Machine-learning estimates for possibly hypothetical materials (not calculations)

| formula | symmetry | system | method | IP [eV] |
|---|---|---|---|---|
| monoclinic NaScSnO4 | P21/c, #14 | (111) surface, from the bulk band edges | ML-DFT-HSE06 | 7.12 |
| orthorhombic Gd2Zn2O5 | Pnma, #62 | (100) surface, from the bulk band edges | ML-DFT-HSE06 | 5.79 |
| orthorhombic CsCuGaF6 | Imma, #74 | (103) surface, from the bulk band edges | ML-DFT-r2SCAN | 6.71 |
| monoclinic Ca2LuRuO6 | P21/c, #14 | (001) surface, from the bulk band edges | ML-DFT-r2SCAN | 4.25 |
| orthorhombic CsSCN | Pnma, #62 | (010) surface, from the bulk band edges | ML-DFT-HSE06 | 6.07 |
| LiW2O4I2Br3 | C2/c | (010) surface, from the bulk band edges | ML-DFT-HSE06 | 6.42 |
| Ba(NO3)Cl | Pnma | (100) surface, from the bulk band edges | ML-DFT-r2SCAN | 7.07 |
| orthorhombic Na3Be2ZnP3 | Cmcm, #63 | (100) surface, from the bulk band edges | ML-DFT-HSE06 | 3.76 |